ML-r2SCAN, from the Fermi surface gives Ti$_7$Ga$_2$ [P$\bar{3}$m1, trigonal] a mean plasma frequency of 2.0 eV.
ML-r2SCAN+rVV10 gives AlZr$_2$Se$_2$ [I4/mmm, tetragonal] a plasma frequency of 3.6 eV.